Properties predicted by machine learning for materials that may not exist (not calculations).

## W<sub>3</sub>Nb<sub>2</sub>Mn<sub>4</sub>Ti<sub>6</sub>Zr (100) surface in C2/m
ML-r2SCAN results
work function: 3.58 eV

## tetragonal MoSi<sub>2</sub>(001)/orthorhombic Au<sub>2</sub>O<sub>3</sub>(010) interface
ML-r2SCAN+rVV10 with HSE06 band edges results
remark: this method failed a lab check
electron barrier: 1.14 eV

## film of orthorhombic AlTaO<sub>4</sub>(010) on orthorhombic CuSbS<sub>2</sub>(001)
ML-r2SCAN+rVV10 with HSE06 band edges results
valence offset (film less substrate): -2.02 eV

## Ta(110) bonded to BaO-terminated cubic perovskite-type BaSnO<sub>3</sub>(001)
ML-r2SCAN+rVV10 results
remark: this method failed a lab check
work of separation: 1.23 J/m²

## PtFe<sub>2</sub> (001) surface in C2/c
ML-r2SCAN results
adsorption energy of F by r2SCAN: -0.98 eV

## In<sub>5</sub>AgSr in Cmc2<sub>1</sub>
ML-r2SCAN results
formation energy: -0.27 eV per atom

## beta-lanthanum disulphide, substitutional Cl on the S site (Cl<sub>S</sub>), growth conditions giving the lowest defect formation energy
ML-r2SCAN with HSE06 band edges results
remark: further charges may be stable
formation energy with Fermi level in mid gap: 0.43 eV

## BiTa<sub>4</sub>Zr<sub>6</sub>C<sub>5</sub>S<sub>3</sub>N in C2/m
ML-r2SCAN results
plasma frequency: 3.52 eV

## Ba2Sn3O8 in P63mc, at 300 K
ML-r2SCAN results
isotopically pure lattice thermal conductivity: 4.0 W/(m K)

## Mg<sub>3</sub>B<sub>2</sub>N<sub>4</sub> (111) surface in Pmm2
ML-r2SCAN results
surface energy: 1.01 J/m²

## amorphous C<sub>15</sub>N<sub>25</sub>Si<sub>60</sub> (2.552 g/cc)
ML-r2SCAN+rVV10 results
remark: a learned potential made the glass
formation energy: -0.25 eV/atom

## cubic PdCu<sub>3</sub>(110)/orthorhombic Zn<sub>2</sub>PN<sub>3</sub>(100) interface
ML-r2SCAN+rVV10 with HSE06 band edges results
remark: this method failed a lab check
electron barrier: 2.34 eV

## MgS/AlP<sub>0.3125</sub>As<sub>0.6875</sub> heterostructure (substrate: Zn<sub>0.6875</sub>Cd<sub>0.3125</sub>S(110))
ML-HSE06 with spin–orbit coupling results
remark: this method failed a lab check
electron barrier from the first layer into the second: -0.38 eV

## lanthanum indium oxide in P2<sub>1</sub>/m
ML-r2SCAN+rVV10 results
hole mass: 2.81 m_e

## CuNiV2 in I-4m2, (112) surface
ML-r2SCAN results
work function: 4.57 eV

## La2MgN2I2 in I4/mmm
ML-r2SCAN+rVV10 results
hole mass: 0.88 m_e